Approximate values from a learned model for materials that may not exist (not first-principles results)

crystal & space group & method & formation energy [eV atom⁻¹] \\
\hline
Cr4OF11 & P1 & ML-r2SCAN+U & -2.90 \\